A fitted model's guesses for known or invented materials

- Ca4Zn6SnPd (P-4m2, no. 115): ML-r2SCAN meta-GGA energy of the lowest plasmon mode 11.9 eV
- ZnCuTiO4 (Imma): ML-r²SCAN+U Curie–Weiss temperature -11 K